{"compound": "C15H10N2OS", "space_group": "P-1, No. 2", "method": "ML-r²SCAN+rVV10", "m_e* [m₀]": 5.7}
{"compound": "K3BiSb6Se12", "space_group": "P-3", "method": "ML-r²SCAN+rVV10", "m_e* [m₀]": 0.41}
{"compound": "AlInCo2Cu2O8", "space_group": "R-3, No. 148", "method": "ML-r²SCAN+U", "m_e* [m₀]": 5.1}
{"compound": "Ga2MoSiO8", "space_group": "I-4, No. 82", "method": "ML-r2SCAN", "m_e* [m₀]": 2.65}
{"compound": "HgVF6", "space_group": "R-3, No. 148", "method": "ML-r2SCAN", "m_e* [m₀]": 7.4}
{"compound": "LiMgCl3", "space_group": "R3c, No. 161", "method": "ML-HSE06 with spin-orbit coupling where it matters, over all directions", "m_e* [m₀]": 0.41}
{"compound": "AgCuCl6", "space_group": "P-1, No. 2", "method": "ML-r²SCAN+rVV10", "m_e* [m₀]": 3.4}
{"compound": "ordered CdTe0.8S0.2", "space_group": "R3m, No. 160", "method": "ML-r2SCAN", "m_e* [m₀]": 0.112}
{"compound": "LaMgScSe4", "space_group": "Imma, No. 74", "method": "ML-r²SCAN+rVV10", "m_e* [m₀]": 0.57}
{"compound": "Tl3Y2AlTe6", "space_group": "C2/m", "method": "ML-r²SCAN+rVV10", "m_e* [m₀]": 0.51}
{"compound": "TiSiS4", "space_group": "Cmmm, No. 65", "method": "ML-r²SCAN, without spin-orbit coupling, over all directions", "m_e* [m₀]": 0.37}
{"compound": "RaSi(PO4)2", "space_group": "C2/m, No. 12", "method": "ML-r2SCAN", "m_e* [m₀]": 0.48}
{"compound": "CdCu3Sn4O12", "space_group": "Im-3, No. 204", "method": "ML-r2SCAN", "m_e* [m₀]": 2.36}
{"compound": "Ba2SmFeO6", "space_group": "Fm-3m, No. 225", "method": "ML-r2SCAN", "m_e* [m₀]": 1.10}
{"compound": "C12H15N3P2", "space_group": "Cc, No. 9", "method": "ML-r²SCAN+rVV10", "m_e* [m₀]": 5.3}
{"compound": "C6H10AgN2O6Ru", "space_group": "P-1, No. 2", "method": "ML-r²SCAN+rVV10", "m_e* [m₀]": 23.5}